Zn5TeS4 [P3m1], v_{Te}^{×} defect, Te-rich
functional: ML-r²SCAN+rVV10
E_form: 1.0 eV

GaHg2InSe4 [I-42m], v_{In}^{×} defect, In-rich
functional: ML-r²SCAN
E_form: 1.6 eV

Mo2Pd3 [Pmm2], neutral Pd vacancy, Pd-rich
functional: ML-r²SCAN
E_form: 2.0 eV

Sr2CoWO6 [P-1], neutral Co vacancy, Co-rich
functional: ML-r²SCAN+U
E_form: 3.5 eV